Neural-network predictions for real and hypothetical materials (not calculations).

| Formula | Space group | Functional | Bulk modulus [GPa] |
|---|---|---|---|
| cubic SrHg₄F₁₂ | Im3̄ | ML-r2SCAN meta-GGA | 62 |